# Neural-network predictions for possibly hypothetical materials

With ML-HSE06+SOC, we obtain for the interface of GaSb with In$_{0.75}$Al$_{0.0625}$Ga$_{0.1875}$As, (110) orientation, at the in-plane lattice constant of GaSb (remark: this method failed a lab check) a CBM of In$_{0.75}$Al$_{0.0625}$Ga$_{0.1875}$As relative to GaSb of -0.95 eV.
With ML-r2SCAN+rVV10, we obtain for K$_{3}$InSb$_{2}$ (Ibam) (at 300 K) an isotopically pure lattice thermal conductivity of 0.72 W m-1 K-1.
Calculations on the OsZr/HfSiO$_{4}$ interface, with 7 O/nm² at the interface with ML-DFT-r2SCAN (remark: a learned potential made the glass; this method failed a lab check) yield an effective work function of 4.09 eV.
Calculations on BaSiN$_{2}$(010) with a MoB(001) overlayer, coincidence cell 2 with ML-r2SCAN+rVV10 with HSE06 band edges (remark: this method failed a lab check) yield an E$_{c}$ − E$_{F}$ at the interface of 3.69 eV.
With ML-DFT-HSE06, we obtain for ordered Cd$_{0.2}$Mg$_{0.8}$O (P-4m2) an enthalpy of formation of -2.37 eV/atom.
With ML-r2SCAN+U, we obtain for AgCuTc$_{2}$O$_{8}$ (Aem2) an enthalpy of formation of -1.23 eV/atom.
With ML-DFT-r2SCAN, we obtain for an isolated Ru impurity in Zr (P6$_{3}$/mmc) a solution energy relative to the elemental solute of 0.43 eV.
Calculations on YScW$_{4}$ (F-43m) with ML-DFT-r2SCAN yield a bulk modulus of 179 GPa.